Crystal	Symmetry	Case	Functional	Result
UMg2	Fd-3m	-	ML-r²SCAN	λ_dip (reflectance) 500 nm
ZrFe4Si2	Pnnm	neutral Fe vacancy (V_Fe), Fe-rich growth conditions	ML-r²SCAN	unrelaxed formation energy E_f 1.86 eV